Estimated by a model fitted to DFT

P6₃/mmc cadmium(0001) on a Pnma Ru₂Si(001) substrate; ML-predicted r2SCAN+rVV10; ideal work of separation: 2.14 J/m2
I4/m CsAgO(100) on a Fd-3m MgRh₂O₄(111) substrate; ML-predicted r2SCAN+rVV10; ideal work of separation: 1.25 J/m2
Pnnm indium monosulfide (100) on a Cmc2₁ strontium bismuth tantalate (100) substrate; ML-predicted r2SCAN+rVV10; ideal work of separation: 0.42 J/m2
film of Al₃Sc(111) on zinc fluoride (110); ML-predicted r2SCAN+rVV10 (remark: this method failed a lab check: a work of adhesion's change between two substrates); ideal work of separation: 0.97 J/m2
C2/m Ni3Sn4(001) on Fd-3m ScNi2(111); ML-predicted r2SCAN+rVV10; ideal work of separation: 3.02 J/m2
Co(0001) on MgB2(10−11) (aluminium diboride structure); ML-predicted r2SCAN+rVV10 (remark: this method has passed no lab check, and failed one on pairs that react); ideal work of separation: 3.96 J/m2
Fm-3m Rb2SnCl6(111) on P-3m1 MgI2(0001); ML-predicted r2SCAN+rVV10; ideal work of separation: 0.21 J/m2
Ir(001) on Y-ended YB2(11−21) (aluminium diboride structure); ML-predicted r2SCAN+rVV10 (remark: this method has passed no lab check, and failed one on pairs that react); ideal work of separation: 4.04 J/m2
Fm-3m rhodium(111) on a Pm-3m NbRh₃(100) substrate; ML-predicted r2SCAN+rVV10; ideal work of separation: 5.48 J/m2
film of aluminum(111) on Si-terminated titanium silicon carbide (0001); ML-predicted r2SCAN+rVV10 (remark: this method has passed no lab check, and failed one on pairs that react); ideal work of separation: 2.3 J/m2
Fm-3m nickel disilicide (111) on a Pna2₁ zinc silicon nitride (120) substrate; ML-predicted r2SCAN+rVV10 (remark: this method failed a lab check: work of separation); ideal work of separation: 2.08 J/m2
R-3m Sr2NBr(0001) on P21/m In6S7(101); ML-predicted r2SCAN+rVV10; ideal work of separation: 0.54 J/m2
P4₂/mnm tin dioxide (100) on a P2₁/c PrCuS₂(001) substrate; ML-predicted r2SCAN+rVV10; ideal work of separation: 1.03 J/m2
Pm-3m K₃OI(100) on a R-3c indium fluoride (10-11) substrate; ML-predicted r2SCAN+rVV10; ideal work of separation: 1.87 J/m2
I-42d ZnSnP2(110) on Pnma SrHfO3(001); ML-predicted r2SCAN+rVV10; ideal work of separation: 1.28 J/m2
P4₂/mnm iridium oxide (110) on a Pm-3m MgAu(100) substrate; ML-predicted r2SCAN+rVV10; ideal work of separation: 4.11 J/m2
Im-3m tantalum(110) on a R-3c iridium trifluoride (10-14) substrate; ML-predicted r2SCAN+rVV10 (remark: this method failed a lab check: work of separation); ideal work of separation: 4.87 J/m2
Fm-3m PtIn₂(111) on a Fm-3m strontium fluoride (110) substrate; ML-predicted r2SCAN+rVV10 (remark: this method failed a lab check: work of separation); ideal work of separation: 0.61 J/m2
film of niobium(110) on divanadium carbide (110); ML-predicted r2SCAN+rVV10 (remark: this method has passed no lab check, and failed one on pairs that react); ideal work of separation: 4.46 J/m2
Fm-3m Co₂MnSi(110) on a P4/mmm manganese aluminum (001) substrate; ML-predicted r2SCAN+rVV10; ideal work of separation: 3.96 J/m2
Fm-3m platinum(100) on a Pm-3m lanthanum tristannide (100) substrate; ML-predicted r2SCAN+rVV10; ideal work of separation: 3.8 J/m2
P42/mnm Bi2MgO6(100) on R-3m B(01-12); ML-predicted r2SCAN+rVV10; ideal work of separation: 4.78 J/m2
Fm-3m diiridium phosphide (110) on a F-43m YNiSb(110) substrate; ML-predicted r2SCAN+rVV10 (remark: this method failed a lab check: work of separation); ideal work of separation: 2.76 J/m2
Cmc2₁ ZrGeTe₄(010) on an Immm Sr₂PdO₃(001) substrate; ML-predicted r2SCAN+rVV10; ideal work of separation: 0.35 J/m2
Pm-3m MgAg(110) on an I4/mmm indium(101) substrate; ML-predicted r2SCAN+rVV10; ideal work of separation: 1.44 J/m2
Fm-3m indium monotelluride (100) on a P6₃/mmc molybdenum ditelluride (0001) substrate; ML-predicted r2SCAN+rVV10 (remark: this method failed a lab check: work of separation); ideal work of separation: 0.34 J/m2
P2₁/c neodymium diselenide (100) on an I4/mmm krypton difluoride (112) substrate; ML-predicted r2SCAN+rVV10; ideal work of separation: 1.6 J/m2
Ia-3 La2O3(110) on Pnma LaScO3(100); ML-predicted r2SCAN+rVV10; ideal work of separation: 1.63 J/m2
C222₁ Y₃TaO₇(100) on an I-43d Sc₄C₃(110) substrate; ML-predicted r2SCAN+rVV10; ideal work of separation: 2.81 J/m2
P6₃/mmc rhenium(0001) on a R-3 MgPSe₃(0001) substrate; ML-predicted r2SCAN+rVV10 (remark: this method failed a lab check: work of separation); ideal work of separation: 1.94 J/m2
Sr(111) on Mo5Si3(101) (W5Si3 structure); ML-predicted r2SCAN+rVV10 (remark: this method has passed no lab check, and failed one on pairs that react); ideal work of separation: 2.2 J/m2
Cmce gallium(100) on a Pm-3m HoHg(111) substrate; ML-predicted r2SCAN+rVV10; ideal work of separation: 2.2 J/m2